Machine-learning estimates, not calculations

{"compound": "cubic YZn (100) with a tetragonal NbPd₃ (001) overlayer", "method": "ML-estimated r2SCAN+rVV10", "work of separation [J/m²]": 3.49}
{"compound": "Fm-3m Xe(111) on F-43m SiGe(110)", "method": "ML-estimated r2SCAN+rVV10", "work of separation [J/m²]": 0.16}
{"compound": "Pnma Ni2Ge(001) on P63mc MoN(11-20)", "method": "ML-estimated r2SCAN+rVV10", "work of separation [J/m²]": 3.7}
{"compound": "TiSi₂ (111) (Fddd) with a fcc Pt (110) overlayer", "method": "ML-estimated r2SCAN+rVV10", "work of separation [J/m²]": 4.97}
{"compound": "rhombohedral Ga₂O₃ (0001) with a bcc Li (111) overlayer", "method": "ML-estimated r2SCAN+rVV10", "remark": "this method failed a lab check: work of separation", "work of separation [J/m²]": 3.03}
{"compound": "Pmc21 AlGaN2(100) [wurtzite (11-20)] on Pnma Ca2GeO4(010)", "method": "ML-estimated r2SCAN+rVV10", "work of separation [J/m²]": 1.65}
{"compound": "tetragonal TmOI (001) with an anti-PbCl2-type Cs₂S (100) overlayer", "method": "ML-estimated r2SCAN+rVV10", "work of separation [J/m²]": 0.25}
{"compound": "cubic Si (110) with a hexagonal Cr₂AlC (0001) overlayer", "method": "ML-estimated r2SCAN+rVV10", "remark": "this method failed a lab check: work of separation", "work of separation [J/m²]": 4.14}
{"compound": "tetragonal Ba₂PbO₄ (001) with a hexagonal VP (101̄0) overlayer", "method": "ML-estimated r2SCAN+rVV10", "remark": "this method failed a lab check: work of separation", "work of separation [J/m²]": 1.09}
{"compound": "hexagonal La₁₀Si₈O₃ (101̄0) with a hexagonal HfB₂ (0001) overlayer", "method": "ML-estimated r2SCAN+rVV10", "work of separation [J/m²]": 2.98}
{"compound": "hexagonal Hf (0001) with a cubic ThN (111) overlayer", "method": "ML-estimated r2SCAN+rVV10", "work of separation [J/m²]": 3.47}
{"compound": "cubic NbO (100) with a trigonal Ti₃O (101̄1) overlayer", "method": "ML-estimated r2SCAN+rVV10", "work of separation [J/m²]": 3.63}